Machine-learning estimates for materials that may not exist

ZnSi8O4I4·4H2O (P-1)
functional: ML-r²SCAN+rVV10
remark: without LO-TO splitting
ω_max(Γ): 3058 cm-1

CaLu2O4 (Pnma)
functional: ML-r²SCAN0
remark: without LO-TO splitting
ω_max(Γ): 679 cm-1

Cs2Hg3Te4 (Ima2)
functional: ML-r²SCAN+rVV10
remark: without LO-TO splitting
ω_max(Γ): 172 cm-1

NaLaTi2O6 (sodium lanthanum titanate) (P21/m)
functional: ML-PBE0
remark: without LO-TO splitting
ω_max(Γ): 855 cm-1

LiLuO2 (R-3m)
functional: ML-r²SCAN
remark: without LO-TO splitting
ω_max(Γ): 552 cm-1

C6H6BNO4 (P21/c)
functional: ML-HSE06
remark: without LO-TO splitting
ω_max(Γ): 3416 cm-1

Ca2MnMo3O9 (P3221)
functional: ML-r²SCAN+U
remark: without LO-TO splitting
ω_max(Γ): 740 cm-1

NiTeZr (P-3m1)
functional: ML-r²SCAN
remark: without LO-TO splitting
ω_max(Γ): 245 cm-1

Al4As4CdS (R3m)
functional: ML-r²SCAN
remark: without LO-TO splitting
ω_max(Γ): 423 cm-1

C12H11N5O (P21)
functional: ML-r²SCAN
remark: without LO-TO splitting
ω_max(Γ): 3262 cm-1

ThO(CO3) (thorium oxycarbonate) (P-62c)
functional: ML-HSE06
remark: without LO-TO splitting
ω_max(Γ): 1540 cm-1

Be(HSeO3)2 (P-1)
functional: ML-r²SCAN+rVV10
remark: without LO-TO splitting
ω_max(Γ): 3340 cm-1

Ag2Al3Ga3Li4O12 (P21/m)
functional: ML-r²SCAN
remark: without LO-TO splitting
ω_max(Γ): 781 cm-1

AlInGa2Se2S2 (Pm)
functional: ML-r²SCAN+rVV10
remark: without LO-TO splitting
ω_max(Γ): 440 cm-1

SSbSc3Se2 (Pmn21)
functional: ML-r²SCAN+rVV10
remark: without LO-TO splitting
ω_max(Γ): 326 cm-1

RbAsF6 (rubidium hexafluoroarsenate) (R-3)
functional: ML-r²SCAN
remark: without LO-TO splitting
ω_max(Γ): 684 cm-1

Ag2Tl2SeS3 (C2)
functional: ML-r²SCAN
remark: without LO-TO splitting
ω_max(Γ): 293 cm-1

BrCdI (Pnma)
functional: ML-r²SCAN+rVV10
remark: without LO-TO splitting
ω_max(Γ): 169 cm-1

HoMo2NaO8 (Pbcn)
functional: ML-r²SCAN
remark: without LO-TO splitting
ω_max(Γ): 974 cm-1

N4Ta3Ti (R-3m)
functional: ML-r²SCAN
remark: without LO-TO splitting
ω_max(Γ): 583 cm-1

Mg2Nb3W4 (P-3m1)
functional: ML-r²SCAN
remark: without LO-TO splitting
ω_max(Γ): 294 cm-1

Ba3LiTaCr3O9 (P3)
functional: ML-r²SCAN
remark: without LO-TO splitting
ω_max(Γ): 746 cm-1

Ag2AlO4Sc (P-3m1)
functional: ML-r²SCAN
remark: without LO-TO splitting
ω_max(Γ): 722 cm-1

In2Ga4O9 (Pbam)
functional: ML-HSE06
remark: without LO-TO splitting
ω_max(Γ): 823 cm-1